Surrogate-model predictions

MnPd (110) (P4/mmm) on zirconium dodecaboride (111) (Fm-3m); ML-r2SCAN+rVV10; ideal work of separation: 4.02 J m⁻²
nickel monoboride (110) (Cmcm) on nickel monosilicide (011) (Pnma); ML-r2SCAN+rVV10; ideal work of separation: 3 J m⁻²
I-42m V3S(101) on P63/mmc AuSn(10-10); ML-r2SCAN+rVV10; ideal work of separation: 2.3 J m⁻²
Ir2Si (001) (Pnma) on Co2MnGe (100) (Fm-3m); ML-r2SCAN+rVV10; ideal work of separation: 4.41 J m⁻²
InGaSb2 (100) (P-4m2) [zincblende (110)] on TiNb3O6 (10-11) (R-3); ML-r2SCAN+rVV10; ideal work of separation: 0.53 J m⁻²
NdHg (110) (Pm-3m) on tantalum diboride (10-12) (P6/mmm); ML-r2SCAN+rVV10; ideal work of separation: 3.08 J m⁻²
cadmium (10-10) (P63/mmc) on YGa2 (10-11) (P6/mmm); ML-r2SCAN+rVV10; ideal work of separation: 1.77 J m⁻²
Co(0001) on TiSi2(111) (C49 structure); ML-r2SCAN+rVV10 (remark: this method has passed no lab check, and failed one on pairs that react); ideal work of separation: 3.88 J m⁻²